{"compound": "Sb₁₅As₆Te₆₉S₁₀ glass", "method": "ML-HSE06 hybrid DFT", "remark": "a learned potential made the glass", "predicted gap without tail states [eV]": 1.20}
{"compound": "IrSr₃Ba", "space_group": "Cmc2₁", "method": "ML-PBEsol + spin-orbit coupling", "phonon-limited resistivity at 300 K [μΩ cm]": 54}
{"compound": "AuU₃O", "space_group": "Pnma", "system": "(121) surface", "method": "ML-r²SCAN+rVV10", "surface energy [J/m²]": 1.55}
{"compound": "In₃TaGd₆Te₅", "space_group": "P1", "method": "ML-r²SCAN, quasi-harmonic to first order", "mean linear thermal expansion at 300 K by r2SCAN [10⁻⁶/K]": 11.8}
{"compound": "RuFe₄Ta", "space_group": "F-43m", "system": "(110) surface", "method": "ML-r2SCAN meta-GGA", "work function [eV]": 4.23}
{"compound": "K2Be3SiAs4", "space_group": "C222", "system": "As on Be's site", "method": "ML-r²SCAN+rVV10 with HSE06 band edges", "remark": "further charges may be stable", "transition level above valence band (+1/0) [eV]": 0.60}
{"compound": "RbCe₃Se₂O₁₄H₆", "space_group": "R-3m", "method": "ML-r²SCAN+U", "remark": "without LO-TO splitting", "highest zone-center phonon [cm⁻¹]": 3692}
{"compound": "Ru₄CdCu₂O₉C", "space_group": "Amm2", "system": "(010) surface", "method": "ML-r²SCAN+U+rVV10", "ionization energy [eV]": 5.12}
{"compound": "Re₂H₃₁C₁₃N₅O₉", "space_group": "P2₁/c", "method": "ML-r²SCAN+rVV10", "hole mass [m_e]": 20.3}
{"compound": "Ti₃AlC₂/InGaP₂(110) interface", "method": "ML-r2SCAN meta-GGA", "interface energy [J/m²]": -0.98}
{"compound": "Ge₁₃Si₁₄Se₇₃ glass", "method": "an ML model of a learned potential", "density [g/cm³]": 3.52}
{"compound": "Rh(001) on TiSi2(111) (C49 structure)", "method": "ML-r²SCAN+rVV10", "remark": "this method failed a lab check", "work of separation [J/m²]": 5.02}
{"compound": "Cu₆HfSc", "space_group": "Pmm2", "method": "ML-r2SCAN meta-GGA", "bulk modulus [GPa]": 134}
{"compound": "Cu₂Pt", "space_group": "I4₁/amd", "system": "(111) surface", "method": "ML-r2SCAN meta-GGA", "work function [eV]": 4.95}
{"compound": "InAuMn₆", "space_group": "Pm-3", "method": "ML-r2SCAN meta-GGA", "predicted band gap [eV]": 0.00}
{"compound": "Ni₅Ga₂Al₃As₅O₂₅", "space_group": "Pca2₁", "method": "ML-r²SCAN+U", "shear modulus [GPa]": 85}